Every entry in this file is a machine-learned estimate of what the listed functional would return, not a calculated or measured result. Some random noise has been added.

For SiGe, ordered as zinc blende (the real alloy is random) with Sr substituting for Ge sitting right next to the Co interstitial, the surrogate HSE06 neutral-pair binding energy (positive when the pair is more stable than its separate neutral parts) is 2.7 eV.
The surrogate HSE06 binding energy (neutral pair relative to its separate neutral parts, positive if bound) for the 1NN complex of the Mo_i defect with one Ru atom in place of a host Al atom in AlAs is about 1.8 eV.
The surrogate HSE06 result for the neutral-pair binding energy of Si substituting for S directly beside a single Zn vacancy in zinc-blende ZnS is about 2.6 eV.
The table lists the surrogate HSE06 pair stabilization energy (energy saved by combining two neutral defects into a neutral complex) for Zr at a site normally held by Si with Li substituting for Ge as its nearest neighbour in SiGe as 2.9 eV.
What does surrogate HSE06 give for the binding energy (neutral pair relative to its separate neutral parts, positive if bound) of HfSiO4 (I41/amd) with an extra Mn atom between lattice sites sitting right next to the S_O substitutional defect? 0.72 eV.
The total vacancy-dopant binding energy that surrogate HSE06 assigns to the N2BeV cluster in germanium (remark: all defects neutral) is 4.0 eV.
If surrogate r2SCAN is used for the In(101)/Ta-ended tungsten carbide-type TaN(0001) boundary decorated with F impurities at 1.3e15 cm⁻² (remark: not checked against measurements), the resulting work of separation is 0.1 J/m².
Within surrogate HSE06, the binding energy (energy released when two neutral defects form a neutral pair) for Cl at a site normally held by Se adjacent to the Br-on-Se substitution in monolayer WSe2 comes to 1.09 eV.
For the 1NN complex of substitutional Ba on the Ge site with Br at a site normally held by Si in SiGe (F-43m), the association energy (energy released on pairing, with all species neutral) expected from surrogate HSE06 is 3.55 eV.
Checked the surrogate HSE06 binding energy for a single Co adatom and one C atom in place of a host Mo atom side by side in monolayer MoS2 (remark: all defects neutral) and got 4.2 eV.
Density functional theory with surrogate HSE06 puts the pair binding energy (energy of the isolated neutral defects minus that of the neutral pair) for the Cu_i defect immediately neighbouring an extra F atom between lattice sites in germanium at 0.64 eV.
In surrogate r2SCAN, the solute segregation energy (energy with the dopant at its preferred interface site less that with it in the semiconductor) associated with Al at an interstitial site at the interface that Si3Ge(001) forms with amorphous Y2Zr2O7 (remark: an idealized interface; a learned potential made the glass) is -1.5 eV.
For Bi substituting for Ga as a nearest neighbour of a single Br atom replacing As in In0.5Ga0.5As, with In and Ga in alternate (001) planes (the real alloy is mostly random), the surrogate HSE06 neutral-pair binding energy is 1.5 eV.
